Learned estimates of DFT results for real and hypothetical materials (not simulated directly).

Task: estimate the ML-DFT-r2SCAN result for LaMn2CP [Cm].
Answer: shear modulus 60 GPa

Q: What does ML-DFT-r2SCAN give for amorphous H35Hf31N26O8 (ρ = 2.102 g/cm³) (remark: a learned potential made the glass)?
A: The static dielectric constant is 15.9.

Task: estimate the ML-DFT-r2SCAN result for Ta6Zn3Pt7 [P4/mmm].
Answer: plasma frequency 4.62 eV

Task: estimate the ML-r2SCAN+rVV10 result for amorphous 93ZrO2-7La2O3 (mol%) (remark: a learned potential made the glass).
Answer: density 5.62 g/cm³